Rough figures, taken from calculations and perturbed at random

AlN in P63mc, Ge migration by the interstitial mechanism, wurtzite, charge +4 | approximate hybrid DFT (HSE06) (remark: In r2SCAN a form with the displaced host atom further from the guest, or the host further rearranged, lies up to 0.5 eV below the lowest compact form) | migration barrier (within the (0 0 1) plane): 2.21 eV
c-Si, substitutional Sn impurity complexed with a substitutional Zn impurity | approximate hybrid DFT (HSE06) | binding energy (positive if they attract) (Sn_Si(0) + Zn_Si(-2) → Sn_Si–Zn_Si(-2)): -0.09 eV